At the ML-HSE06 + spin-orbit coupling level, a ZnxCd1−xSe (x = 0.375)/AlAs1−xPx (x = 0.5) heterostructure grown on GaAs(001) (remark: this method failed a lab check) shows a conduction-band edge of the second layer above that of the first layer of 0.4 eV.
According to ML-HSE06 + spin-orbit coupling, InAs0.5P0.5/In0.1875Al0.8125Sb on In0.3125Ga0.6875Sb(001) (remark: this method failed a lab check) has a valence-band edge of the first layer above that of the second layer of -0.2 eV.
At the ML-r²SCAN+rVV10 level, Rh(100) [Fm-3m] on AgInSe2(110) [I-42d] (remark: this method failed a lab check) shows a work of interfacial separation of 2.4 J m-2.
According to ML-r²SCAN, WAs8O18 [C2/c] has a conduction-band effective mass of 7 m₀.
At the ML-r²SCAN+rVV10 level, amorphous Mo71Si29 oxide (remark: a learned potential made the glass) shows a volumetric mass density of 3.9 g cm⁻³.
According to ML-r²SCAN, the (001) Sc2B3C surface [Fmmm, #69] has a γ_surf of 2.8 J m-2.
According to ML-HSE06 + spin-orbit coupling, an In0.4375Al0.375Ga0.1875P/AlxGa1−xAs (x = 0.125) heterostructure grown on In0.125Ga0.875P(001) (remark: this method failed a lab check) has a conduction-band edge of the second layer above that of the first layer of 0.2 eV.
According to ML-r²SCAN with HSE06 band edges, Br incorporated on the O sublattice in LaOS [Cmce, #64] (in the growth environment that most promotes this defect) (remark: further charges may be stable) has a ΔHf (EF = E_VBM + Eg/2) of 3.4 eV.
According to ML-r²SCAN, a dilute La solute in Cr [Pm-3n] has an enthalpy of solution from the pure element of 5.3 eV.
According to ML-r²SCAN, MgCd4O5 [C2/m] has a r2SCAN electronic dielectric constant of 5.2.
According to ML-HSE06, the (010) TaCrCa2O6 surface [P21/c, #14] (from the bulk band edges) has an ionization energy of 6.9 eV.
According to ML-r²SCAN with HSE06's shift, non-crystalline titanium aluminum oxide (Al/(Ti+Al) = 0.28) (remark: a learned potential made the glass; this method failed a lab check) has a predicted optical band gap Eg from the Tauc plot of 4.1 eV.
At the ML-r²SCAN with HSE06's shift level, non-crystalline yttrium barium oxide (Y0.96Ba0.04O1.48) (remark: a learned potential made the glass; this method failed a lab check) shows a predicted optical band gap Eg from the Tauc plot of 5.1 eV.
At the ML-r²SCAN+U level, Ga2Be7Sr9O19 [P4/mmm, #123] shows a hole effective mass of 2.2 m₀.
According to ML-r²SCAN+rVV10 and HSE06, CsCuPaSe3 [Cmcm] has an electronic contribution to the dielectric constant of 5.5.
At the ML-r²SCAN with HSE06 band edges level, a HfZn2 contact to ZnTe(110) (remark: this method failed a lab check) shows an electron Schottky barrier of 1.0 eV.
According to ML-r²SCAN+rVV10, a-Nb$_{0.38}$Hf$_{0.34}$Al$_{0.28}$O$_{0.82}$N$_{0.82}$ (remark: a learned potential made the glass) has a Young modulus of 155 GPa.
According to ML-r²SCAN, Zn4Cu2ZrSc [Amm2, #38] has a free-carrier plasma frequency of 3.7 eV.
According to ML-r²SCAN+rVV10, non-crystalline IGZO (In:Ga:Zn = 44:39:17) (remark: a learned potential made the glass) has a formation energy per atom of -1.8 eV per atom.
At the ML model of a dielectric-dependent hybrid + spin-orbit coupling level, a β-(AlxGa1−x)2O3 (x = 0.75)/β-(AlxGa1−x)2O3 (x = 0.375) heterostructure grown on β-Ga2O3(001) (remark: this method failed a lab check) shows a valence-band edge of the first layer above that of the second layer of -0.2 eV.
According to ML-evGW0, CdSiO3 [P-1] has a predicted energy gap of 5.6 eV.
According to ML-HSE06, RhYLa2Ca [P4/mmm, #123] has a predicted energy gap of 0.0 eV.
At the ML-r²SCAN level, Au3RhIr3Sc4La4 [C2, #5] shows a shear modulus μ of 24 GPa.
At the ML-r²SCAN+rVV10 level, amorphous Nb53Ti30Si11W6 oxide (remark: a learned potential made the glass) shows a volumetric mass density of 4.1 g cm⁻³.
According to ML-r²SCAN+rVV10, the (100) VAgP2Se6 surface [P2/c, #13] (from the bulk band edges) has an ionization energy of 5.4 eV.
According to ML-r²SCAN+rVV10, non-crystalline SiBZrON (18.5 at.% Si, 12.4 at.% B, 6.8 at.% Zr, 48.6 at.% O and 13.7 at.% N) (remark: a learned potential made the glass) has a volumetric mass density of 2.9 g cm⁻³.
At the ML-HSE06 + spin-orbit coupling level, an Al0.5625Ga0.4375As0.125P0.875/Si heterostructure grown on GaP(001) (remark: this method failed a lab check) shows a conduction-band edge of the second layer above that of the first layer of -0.2 eV.
At the ML-r²SCAN+rVV10 with HSE06 band edges level, AlNbO4(001) [C2/m]/Al2O3(01-12) [R-3c], lattice match 3 shows a valence-band edge of the film above that of the substrate of -0.1 eV.
According to ML-r²SCAN, the (110) In4Rh4Ba3 surface [I-43m, #217] has a work function φ of 2.4 eV.
According to ML-r²SCAN with HSE06's shift, non-crystalline NbAlTaON (14.8 at.% Nb, 10.8 at.% Al, 10.5 at.% Ta, 32.6 at.% O and 31.3 at.% N) (remark: a learned potential made the glass; this method failed a lab check) has a predicted optical band gap Eg from the Tauc plot of 3.2 eV.
At the ML-r²SCAN+rVV10 level, the (20-1) GaSb2S4F surface [C2/m, #12] (from the bulk band edges) shows an ionization energy of 5.9 eV.
At the ML-r²SCAN level, ScTeO4Cl [Pmm2] shows a predicted energy gap of 3.1 eV.